# Properties predicted by machine learning for known or invented materials

ML-r²SCAN+rVV10 run on C6H17GeN3S3 (space group P-1) finished: ΔE_f = -0.2 eV/atom
ML-HSE06+SOC run on Si0.8125Ge0.15625Sn0.03125–Ge0.75Si0.25 heterointerface, coherently strained to (001)-oriented Si0.5Ge0.5 (remark: this method failed a lab check) finished: barrier height for holes going from the first layer to the second layer = -0.4 eV
ML-r2SCAN run on Zr-Pt compound Zr4Pt7 (space group P-1), (01-3) slab finished: surface energy γ = 1.7 J m⁻²
ML-HSE06 run on nickel titanium molybdenum oxide (Ni3TiMo2O9) (space group C2) finished: ion-clamped dielectric constant = 6.2